C6H6AsBrO3 [P21/c] by ML-r²SCAN+rVV10 -> average electron effective mass 4.2 m_0
FeGe contact on c-BN (110) by ML-r2SCAN -> interface energy per unit area 3.96 J/m^2